At the ML-DFT-r2SCAN level, Al2 B28 Te1 (P1) shows a first-order pressure coefficient of the electronic gap of 0 meV/GPa.
At the ML-r2SCAN+rVV10 level, As1 Mg1 P1 Sr2 (Cmc2<sub>1</sub>) (T/K = 300) shows a percentage of the inverse lifetime of heat-carrying phonons due to four-phonon collisions of 4.90.